Estimates, from a fitted model

Columns: ML-estimated forbidden gap [eV]; ML-estimated thermal conductivity [W/(m K)]; ML-estimated linear thermal expansion coefficient [10⁻⁶/K]; ML-estimated atomic volume [Å³]
K3Bi0.99Ce0.01P2O8 = 4.07, 1.13, 22, 15.35
AlIn6Se10 = 1.91, 0.94, 11, 27.9
Ba5B4Se10F2 = 2.68, 0.93, 18, 26.6
KSc5PbO9 = 3.98, 2.64, 10, 13.11
Sr3Sn(SbSe4)2 = 0.92, 0.450, 16, 28.2
SiHgSe3 = 1.90, 0.76, 13, 25.6
Yb2Ba3TeS4O [P4/mmm] = 2.31, 1.29, 13, 26.8
Ga4Cu2B2Se8S3 = 2.28, 1.51, 10, 20.8
SiIn0.1Cr0.9Te3 = 0.41, 0.97, 13, 27.6
KYS3 = 2.63, 1.98, 16, 25.8
Eu2ZnSi2S6O = 2.60, 1.43, 10, 21.9
SmTlS2 = 2.03, 1.20, 15, 26.7
Rb7TaAs4 = 1.17, 0.64, 31, 37.4
BaY4O7 [Pc] = 5.43, 2.39, 10, 15.07
Rb0.95Na0.05ScS2 = 3.16, 2.37, 16, 23.9
Hf0.1Ge0.9Sb6Te10 [R-3m] = 0.35, 0.80, 18, 31.4
Tl4Sn(ZnI4)3 = 2.52, 0.320, 25, 39.2
Ba5Cr8Zn4O21 = 2.25, 2.21, 10, 12.75
Na2Si2Mg3Se8 = 3.21, 1.15, 16, 24.5
Al6Se7 = 2.45, 5.4, 13, 24.3
KAg2BiS3 = 1.55, 0.365, 20, 24.5
NbCu0.96Cd0.04O3 = 1.91, 1.84, 7.1, 13.27
SmPSe4 = 1.93, 1.38, 13, 26.8
CsMg0.41Mo1.59O6 = 3.66, 1.41, 19, 18.12